Calculated results with some random noise added

According to approximate HSE06, a N_O substitution paired with a Ti atom occupying a Hf site in monoclinic HfO2 (remark: the host may rearrange around N_O(+3)) has a fixed-charge binding energy for N_O(+3) + Ti_Hf(0) → N_O–Ti_Hf(+3) of 1.24 eV.